Crystal, Space group, Method, Birefringence at long wavelengths
Ag2SrPdF6, "P-1, no. 2", ML-r2SCAN+U shifted to the HSE06 gap, 0.103
BaLuH5, "Pna2_1, no. 33", ML-r2SCAN shifted to the HSE06 gap, 0.034
Sr2MgSnO5, "Cmc2_1, no. 36", ML-r2SCAN shifted to the HSE06 gap, 0.048
Ba2Zn5F14, "C2/c, no. 15", ML-r2SCAN shifted to the HSE06 gap, 0.0050
C16H24N2AuO14S2, "P-1, no. 2", ML-r2SCAN+rVV10 shifted to the HSE06 gap, 0.30
AgS2ClO8, "C2/m, no. 12", ML-r2SCAN+rVV10 shifted to the HSE06 gap, 0.37
Ag3AuS2, "R-3m, no. 166", ML-r2SCAN shifted to the HSE06 gap, 0.164
CsAgHfCl6, "P-31c, no. 163", ML-r2SCAN+rVV10 shifted to the HSE06 gap, 0.0138
Ga2SeS2, "Cc, no. 9", ML-r2SCAN shifted to the HSE06 gap, 0.035
Ca6Bi3N, "P2_1/c, no. 14", ML-r2SCAN+rVV10 shifted to the HSE06 gap, 0.077
C12H15Br3NO5P, "P2_1, no. 4", ML-r2SCAN+rVV10 shifted to the HSE06 gap, 0.116
Ba9AlIn2P9, "P6_3mc, no. 186", ML-r2SCAN+rVV10 shifted to the HSE06 gap, 0.041
Ba2ZnSbP, P21/m, ML-r2SCAN+rVV10 shifted to the HSE06 gap, 0.54
Rb7O2F3, "P4/nmm, no. 129", ML-r2SCAN+rVV10 shifted to the HSE06 gap, 0.0233
C20H22ZnBr4O8, "P-1, no. 2", ML-r2SCAN+rVV10 shifted to the HSE06 gap, 0.258
LaBi3Ni4O12, "P1, no. 1", ML-r2SCAN+U shifted to the HSE06 gap, 0.174
C15H14BrAs2O3V, "Pc, no. 7", ML-r2SCAN+rVV10 shifted to the HSE06 gap, 0.117
Rb2TeS4, "P2_1/c, no. 14", ML-r2SCAN shifted to the HSE06 gap, 0.30
KGeH3, Amm2, ML-r2SCAN shifted to the HSE06 gap, 0.126
K2SrCd2O4, C2/m, ML-r2SCAN shifted to the HSE06 gap, 0.151
Fe(NH3)2F3, "C2/m, no. 12", ML-r2SCAN+U+rVV10 shifted to the HSE06 gap, 0.058
Nb2OCl8, "Immm, no. 71", ML-r2SCAN+rVV10 shifted to the HSE06 gap, 0.168
MgAl2Te3Se, "P1, no. 1", ML-r2SCAN+rVV10 shifted to the HSE06 gap, 0.031
Hf4SiCN4F12, "R-3, no. 148", ML-r2SCAN shifted to the HSE06 gap, 0.225